Calculated results with some random noise added

With approximate r2SCAN, we obtain for F on interstitial sites in fcc Rh a migration barrier (in all three dimensions) of 1.13 eV.

With approximate HSE06, we obtain for substitutional Sb on the Si site and a vacancy on the Si sublattice on neighbouring sites in silicon (remark: the host may rearrange around v_Si(-2)) an energy gain upon Sb_Si(+1) + v_Si(-2) + e⁻ → Sb_Si–v_Si(-2) of 1.7 eV.